Machine-learning estimates, not calculations

Within surrogate r2SCAN+rVV10, F-43m BN(110) on P63/mmc Sc2O2S(0001) is found to have a work of separation W_sep of 0.8 J m-2. Within surrogate r2SCAN+rVV10, I4/mcm Nb5Ge3(101) on I-42d MgSiAs2(100) (remark: this method failed a lab check: work of separation) is found to have a work of separation W_sep of 2.54 J m-2. Within surrogate r2SCAN+rVV10, rhombohedral LiPb(11-20) on an orthorhombic PbZrO3(100) substrate (remark: this method failed a lab check: work of separation) is found to have a work of separation W_sep of 0.62 J m-2. Within surrogate r2SCAN+rVV10, hexagonal Re(10-10) on a TaN(10-10) (P-6m2) substrate is found to have a work of separation W_sep of 3.65 J m-2. Within surrogate r2SCAN+rVV10, rhombohedral RbLaSe2(11-20) on a rhombohedral Y6WO12(10-11) substrate is found to have a work of separation W_sep of 1.16 J m-2. Within surrogate r2SCAN+rVV10, F-43m ZnS(111)A on P-3m1 Nd2O2S(0001) is found to have a work of separation W_sep of 1.1 J m-2. Within surrogate r2SCAN+rVV10, Pm-3m MgAu(110) on I4/mmm Rb2CaH4(001) (remark: this method failed a lab check: work of separation) is found to have a work of separation W_sep of 0.42 J m-2. fluorite-type NiSi2(110) on a tetragonal NbAs(103) substrate was studied in surrogate r2SCAN+rVV10, where its work of separation W_sep equals 1.74 J m-2. Sb(0001) on TiO2(001) (anatase structure) was studied in surrogate r2SCAN+rVV10 (remark: this method failed a lab check: a work of adhesion's change between two substrates), where its work of separation W_sep equals 0.33 J m-2. C15 YNi2(111) on a cubic PbS(100) substrate was studied in surrogate r2SCAN+rVV10 (remark: this method failed a lab check: work of separation), where its work of separation W_sep equals 2.31 J m-2. Within surrogate r2SCAN+rVV10, fluorite-type NiSi2(110) on a CsCl-type PrHg(110) substrate is found to have a work of separation W_sep of 2.5 J m-2. Within surrogate r2SCAN+rVV10, I-42m Cu2ZnGeS4(001) on Pa-3 PtP2(100) is found to have a work of separation W_sep of 0.95 J m-2.